# Estimates from a network trained on simulations (not simulated directly)

## SnGeSe2 (Pmn21)
ML-r²SCAN and r²SCAN+rVV10 results
static relative permittivity: 26.5

## Au(111)/YPtSb(110) interface
ML-r²SCAN+rVV10 results
remark: this method failed a lab check
interface separation energy: 2.08 J/m2

## amorphous Si-Ca-O-N (cation ratio Si:Ca = 86:14, N/(N+O) = 0.4)
ML-r²SCAN results
remark: a learned potential made the glass
DC dielectric constant: 7.14

## Ir3CoGaNb2 (Pmmm), (111) facet
ML-r²SCAN results
γ_surf: 2.32 J/m2

## single-layer h-BN contacted by Re(10-10)
ML-r²SCAN+rVV10 with HSE06 band edges results
remark: this method failed a lab check
φBn: 2.43 eV

## V8Ta10AsN17 (P-31m)
ML-r²SCAN results
predicted band gap: 0.00 eV

## Ta8Ga6Mo4Pt3 (Amm2), (001) surface
ML-r²SCAN results
DFT-r2SCAN H2O adsorption energy: -0.88 eV

## In11Sr3 (Immm), (010) facet
ML-r²SCAN results
γ_surf: 0.51 J/m2